Estimates, from a fitted model

# ML-estimated electronic dielectric constant; ML-estimated formation enthalpy [eV per atom]; ML-estimated band-gap energy [eV]
OPb0.5Sn0.5 = 7.1 -1.38 1.23
Al3PTe3 = 7.4 -0.67 1.96
H4C5N8 = 3.15 0.26 4.84
CrCs3H6 = 3.15 -0.25 3.05
orthorhombic SeCl6 [Pnma] = 3.84 -0.32 2.59
Zn2Sc3Cl13 = 3.20 -2.07 5.08
PdCl4 = 5.2 -0.41 1.42
SmSb0.42Te1.58 = 15.8 -1.36 0.47
LiAs2O5 = 3.16 -1.67 4.57
triclinic Zn8Na6O11 [P-1] = 3.16 -1.72 3.07
Ti3BaBr2Cl12 = 3.48 -1.88 2.68
Ta6Mn5Pb9O29 = 5.5 -2.22 2.55
Ba2Zn2Fe12O22 = 4.93 -1.91 1.85
Co3PdF11 = 3.17 -1.92 2.15
CsTaGeO5 = 3.49 -2.53 4.22
Pr2HgBaS5 = 6.5 -1.94 2.23
Ba4SN2 = 6.5 -1.13 1.12
AlNa9As4 = 6.3 -0.59 1.21
IrRb2Br5 = 3.43 -1.25 2.03
Co2O3 = 8.2 -1.27 1.51
SeI4 = 8.1 0.03 1.20
SrBi2O4 = 4.66 -1.82 3.06
monoclinic NiMgGe2O6 [C2/c] = 3.34 -2.10 4.22
SbP = 23.7 -0.04 0.82